# Output of a DFT surrogate for possibly hypothetical materials (not simulated directly)

Calculations on the interface between ZrNi₂Ga and Ga₂AsSb(001) with ML-r²SCAN yield an interface energy of 0.41 J/m².
Calculations on Hf2Ga3 on AlP(001) with ML-r²SCAN yield an interface energy of 0.82 J/m².
Calculations on the interface between Ti₅Ge₃ and 3C-SiC(110) with ML-r²SCAN yield an interface energy of 1.89 J/m².
With ML-r²SCAN, we obtain for the interface between iridium monosilicide and α-Ga₂O₃(0001) an interface energy of 0.73 J/m².
With ML-r²SCAN, we obtain for the interface between Sc₃RuC₄ and α-Ga₂O₃(0001) an interface energy of -4.02 J/m².
With ML-r²SCAN, we obtain for the interface between holmium and gallium antimonide (001) an interface energy of -2.62 J/m².
With ML-r²SCAN, we obtain for the interface between Mn₂Ga₅ and silicon(001), with segregated O an interface energy of 0.76 J/m².
Calculations on the interface between platinum dialuminide and InGaAs₂(001) with ML-r²SCAN yield an interface energy of 0.90 J/m².
Calculations on SrVO3 on c-BN(001) with ML-r²SCAN yield an interface energy of -0.37 J/m².
Calculations on the interface between ZrIr₃ and cadmium telluride (001) with ML-r²SCAN yield an interface energy of 0.92 J/m².
With ML-r²SCAN, we obtain for MgIn on 4H-SiC(000-1) an interface energy of 1.44 J/m².
Calculations on the interface between vanadium nitride and gallium antimonide (001) with ML-r²SCAN yield an interface energy of 0.85 J/m².
With ML-r²SCAN, we obtain for the interface between ScIn₃ and AlGaAs₂(001) an interface energy of 0.23 J/m².
Calculations on the interface between chromium monosilicide and In₂AsP(110) with ML-r²SCAN yield an interface energy of 1.67 J/m².
Calculations on the interface between AuPb₂ and zinc sulfide (001) with ML-r²SCAN yield an interface energy of 0.61 J/m².
Calculations on the interface between ScNiGa₂ and β-Ga₂O₃(001) with ML-r²SCAN yield an interface energy of -0.55 J/m².
Calculations on BeCo on 3C-SiC(001) with ML-r²SCAN yield an interface energy of 1.51 J/m².
With ML-r²SCAN, we obtain for the interface between iron germanide and silicon(111) an interface energy of 1.14 J/m².
With ML-r²SCAN, we obtain for the interface between C₄₉-TiSi₂ and H-terminated diamond(001) an interface energy of 1.74 J/m².
With ML-r²SCAN, we obtain for the interface between Zr₂Ga and gallium nitride (000-1) an interface energy of -1.50 J/m².
With ML-r²SCAN, we obtain for the interface between AuCu and aluminum nitride (000-1) an interface energy of 1.83 J/m².
Calculations on the interface between hafnium diboride and InAlP₂(001) with ML-r²SCAN yield an interface energy of 1.52 J/m².
With ML-r²SCAN, we obtain for the interface between MgLa and zinc oxide (10-10) an interface energy of -6.41 J/m².
Calculations on the interface between Mo₃Ga and zinc oxide (000-1) with ML-r²SCAN yield an interface energy of 0.73 J/m².
With ML-r²SCAN, we obtain for the interface between diyttrium carbide and aluminum antimonide (001) an interface energy of -0.62 J/m².
With ML-r²SCAN, we obtain for the interface between Ca₅Sb₃ and c-BN(001) an interface energy of 3.48 J/m².
Calculations on the interface between cobalt and gallium antimonide (001) with ML-r²SCAN yield an interface energy of 1.75 J/m².
Calculations on PdPb2 on AlGaN2(10-10) with ML-r²SCAN yield an interface energy of 1.85 J/m².
Calculations on the interface between LaIr₅ and β-Ga₂O₃(001) with ML-r²SCAN yield an interface energy of -0.28 J/m².
With ML-r²SCAN, we obtain for the interface between titanium aluminide and diamond(110) an interface energy of 2.66 J/m².
Calculations on PtSi on AlGaAs2(110) with ML-r²SCAN yield an interface energy of 0.71 J/m².
With ML-r²SCAN, we obtain for the interface between TiRh₃ and silicon(110) an interface energy of -1.21 J/m².